Compound & Symmetry & Case & Theory & Remark & Result \\
\hline
CaCu$_9$Sb$_4$(21$\bar{1}$) surface & No. 14 & - & ML-r²SCAN & - & surface energy γ 0.74 J m-2 \\
NaScSe$_2$(10$\bar{1}$7) surface & No. 166 & - & an ML model of the study of adsorption in HSE06 (starting from r²SCAN+rVV10's structures) & - & CO adsorption energy (HSE06) -0.48 eV \\
Ba$_3$Al$_4$O$_9$ & No. 2 & Nb$_{\mathrm{Al}}$, growth conditions most conducive to defect formation & ML-r²SCAN with HSE06 band edges & further charges may be stable & formation energy ΔE$_f$ with the Fermi level at the center of the bandgap 0.24 eV \\
Zr$_5$Ga$_3$O(11$\bar{2}$4) surface & No. 193 & - & ML-DFT-LDA & - & work function φ 3.95 eV \\
Cu(110) contact to single-layer GaS & - & - & ML-r²SCAN+rVV10 & - & unrelaxed work of adhesion 0.75 J m-2 \\
SrGe$_2$(110) surface & No. 141 & - & ML-r²SCAN & - & work function φ 3.43 eV \\
Tm$_{15}$Co$_{16}$Au$_{17}$ & No. 216 & neutral V$_{\mathrm{Au}}$, Au-rich regime & ML-r²SCAN & - & formation enthalpy 0.86 eV \\
PtZr(21$\bar{3}$1) surface & No. 191 & - & ML-r²SCAN & - & work function φ 3.87 eV \\
Li4TeO5 & I4/m & - & ML-HSE & - & predicted E$_{gap}$ 4.59 eV \\
V3Cr2GaSi2Pd2 & I-4m2 & - & ML-r²SCAN & - & bulk modulus K 148 GPa \\
LiCoCl$_3$ & No. 11 & - & ML-r²SCAN+U+rVV10 & - & m$_e$* 33 m_0 \\
V$_3$Al$_2$Pd$_4$(001) surface & No. 5 & - & ML-RPBE & - & RPBE adsorption energy of O -0.37 eV \\
amorphous Ga38S19Se43 & - & - & ML-r²SCAN with HSE06's shift & a learned potential made the glass; this method failed a lab check & predicted Tauc gap 2.01 eV \\
hexagonal MoTe$_2$(0001) with a rock-salt LiF(100) overlayer & - & - & ML-r²SCAN+rVV10 & this method failed a lab check & work of separation (WoS) 0.27 J m-2 \\
TiTe$_2$ contact to single-layer MoSSe (S side down) & - & - & ML-r²SCAN+rVV10 & - & unrelaxed work of adhesion 0.28 J m-2 \\
GaAs/Ga$_{0.5625}$In$_{0.4375}$As heterojunction on GaAs$_{0.25}$P$_{0.75}$(001) & - & - & ML-HSE06+SOC & this method failed a lab check & E$_c$(In$_{0.4375}$Ga$_{0.5625}$As) - E$_c$(GaAs) -0.41 eV \\
Hf & No. 194 & isolated Ag solute atom & ML-r²SCAN & - & heat of solution with respect to the pure elemental solute 0.45 eV \\
Sr(OH)Br & No. 186 & - & ML-r²SCAN & - & low-frequency dielectric constant 6.8 \\
Mg$_2$NiZn$_4$ & No. 139 & - & ML-r²SCAN & - & ω$_p$ 5.57 eV \\
Al$_2$Sn$_2$O$_5$(OH)$_4$ in bilayer form & - & - & ML-r²SCAN+rVV10 & this method failed a lab check & reversible work of separation per unit interface area 0.534 J m-2 \\
Bi & I41/amd & dilute Cu solute & ML-r²SCAN & - & heat of solution with respect to the pure elemental solute 0.98 eV \\
largely disordered Sr$_3$Mo on an a-HfSiO$_4$ substrate, interfacial oxygen 7 nm⁻² & - & - & ML-r²SCAN & a learned potential made the glass; this method failed a lab check & eWF 3.59 eV \\
La$_3$Pd$_2$Tl$_3$ & No. 65 & - & ML-r²SCAN & - & ω$_p$ 3.14 eV \\
Ca$_4$AsI$_5$ & No. 12 & - & ML-r²SCAN+rVV10 & - & m$_e$* 0.52 m_0 \\
Mn$_4$TiS$_8$ & No. 166 & - & ML-HSE & - & predicted E$_{gap}$ 0.00 eV \\
Y$_2$Zr$_3$Ga$_3$N$_9$ & No. 9 & - & ML-r²SCAN & - & low-frequency dielectric constant 26.5 \\
Sr(111)–BaO(110) interface & - & - & ML-r²SCAN+rVV10 & this method failed a lab check & interfacial cleavage energy 1.04 J m-2 \\
Ta4Fe3CuO12 & C2 & - & ML-DD-RSH-CAM with spin-orbit coupling & - & predicted E$_{gap}$ 2.61 eV \\
Pt(111)–TeO$_2$(101) interface & - & - & ML-r²SCAN+rVV10 & this method failed a lab check & interfacial cleavage energy 0.91 J m-2 \\
YZn12 on diamond(001) & - & - & ML-r²SCAN & - & interface energy 4.04 J m-2 \\
Ca$_2$BiNiO$_6$ & No. 36 & - & ML-r²SCAN+U & - & effective mass of a hole (m*$_h$) 5.6 m_0 \\
Ag2CuPS4 & Pmn21 & neutral Ag vacancy, Ag-rich & ML-r²SCAN+rVV10 & - & formation enthalpy 0.28 eV \\